At the ML-r²SCAN+rVV10 level, a film of SnF4(001) on Ti(10-10) (remark: this method failed a lab check) shows a work of interfacial separation of 4.69 J/m2. According to ML-r²SCAN+rVV10, a film of Ni3Sn4(001) on CoB(210) (remark: this method failed a lab check) has a work of interfacial separation of 2.70 J/m2.